formula	space group	theory	result
Ca2N3Tc	P-1	ML-r2SCAN shifted to the HSE06 gap	direct-transition absorption onset at α = 1 × 10⁴ cm⁻¹ 1.84 eV
CuFO3Ru	P-1	ML-r2SCAN+rVV10 shifted to the HSE06 gap	estimated absorption onset energy minus bandgap 0.139 eV
Hf3S8Sr2	C2/m	ML-DFT-r2SCAN	mean longitudinal optical phonon energy 35.4 meV
Sr2ZnIr3Sb4	P-4m2	ML-DFT-r2SCAN	electron spin polarisation at εF 4 %
AgBiSe4Sr2	P2/m	ML-r2SCAN shifted to the HSE06 gap+SOC	limiting efficiency of a 0.5-micrometre-thick solar cell based on the direct absorption spectrum 20.5 %
As8H8BiBr3N4	P-1	ML-r2SCAN+rVV10	Poisson's coefficient ν 0.284
MoNbS3Se	Pm	ML-r2SCAN+rVV10	bandwidth of hyperbolic dispersion 0.241 eV
AuBTe2	P63/mmc	ML-DFT-r2SCAN	high-frequency edge of the phonon DOS 647 cm-1